Task: estimate the ML-HSE06 result for La7Sc4Zn4Sn in Cm.
Answer: estimated bandgap 0.00 eV

Q: What does ML-HSE06 give for Ca2UMoO6 in R3?
A: The estimated bandgap is 2.65 eV.

Q: What does ML-HSE06 give for Zr3SnO8 in P-1?
A: The estimated bandgap is 4.91 eV.

Task: estimate the ML-HSE06 result for RbBiMn2F8 in Fmmm.
Answer: estimated bandgap 4.48 eV

Q: What does ML-HSE06 give for SrMn6O12 in C2/m?
A: The estimated bandgap is 1.48 eV.

Task: estimate the ML-HSE06 result for BaAgBF6 in P312.
Answer: estimated bandgap 5.15 eV

Q: What does ML-HSE06 give for CaHg2Cl6 in P-1?
A: The estimated bandgap is 4.02 eV.

Q: What does ML-HSE06 give for La5P3Se6N18 in R-3c?
A: The estimated bandgap is 3.39 eV.

Q: What does ML-HSE06 give for K2Pd(SWN)4 in P21/c?
A: The estimated bandgap is 1.38 eV.

Task: estimate the ML-HSE06 result for Ag7AsS6 in P213.
Answer: estimated bandgap 1.62 eV

Task: estimate the ML-HSE06 result for Li2ScSbSe4 in P2/m.
Answer: estimated bandgap 1.51 eV

Q: What does ML-HSE06 give for BaNpTaO6 in P-1?
A: The estimated bandgap is 3.19 eV.